Estimates, from a fitted model

For each compound: ML-estimated bulk modulus B [GPa]; ML-estimated formation enthalpy [eV/atom]
Ni0.7Cu0.3, 170, -0.02
SrMn2Nb2RuO10, 146, -2.50
Be3Al1.9Cr0.1Si6O18, 172, -3.16
rhombohedral CaAg4As2 (R-3m, #166), 65, -0.31
NiNbV, 207, -0.15
Ca(OsSb3)4, 109, -0.20
Ce2Si5Cu4, 115, -0.54
La0.3Ga0.7AsO4, 97, -2.06
Ca4Fe3H14, 56, -0.48
TiC0.9604N0.0196, 244, -0.97
NaSi3, 49.6, -0.02
H8SC2B2Ge3, 14.0, -0.13
ZnAgO2, 113, -0.89
BaCa(SiO3)2, 82, -3.39
YbMg2Cu2, 50, -0.18
cubic BaRh2O4 (Fd-3m, #227), 133, -1.64
LaTe0.8S0.2, 65, -1.93
Eu4Ni3O8, 140, -2.55
Zr0.15Mn0.85Bi, 45.1, -0.16
CrCoAl, 155, -0.28
hexagonal MoNiC2 (P-6m2, #187), 271, -0.04
La2B3, 94, -0.50
P6/mmm BaFe2Si8.8Ni0.2, 112, -0.29
Fe0.1002Al0.9018Co0.003HO2, 124, -2.46